Calculated results with some random noise added

Calculations on a Sr_Hf substitution beside a Ga atom occupying a Hf site in Hf0.5Zr0.5O2 in hafnia's polar orthorhombic form, with Hf and Zr in alternate (001) planes with approximate HSE06 (remark: the host may rearrange around Ga_Hf–Sr_Hf(-1)) yield a -1/-3 charge-state transition energy above the VBM of 1.54 eV.